These calculated values have been blurred a little, so none is exact

{"compound": "rutile GeO2", "system": "Ta_Ge with a neighbouring V_Ge with charge -3", "method": "approximate r2SCAN", "migration barrier (along [0 0 1]) [eV]": 4.4}
{"compound": "Ag", "space_group": "Fm-3m", "system": "Ag-site Ta with an adjacent Ag vacancy, fcc", "method": "approximate r2SCAN", "remark": "The lowest form has the vacancy as far from the guest as the definition allows, so they may repel, and be kept together only by the definition", "migration enthalpy (in all three dimensions) [eV]": 1.06}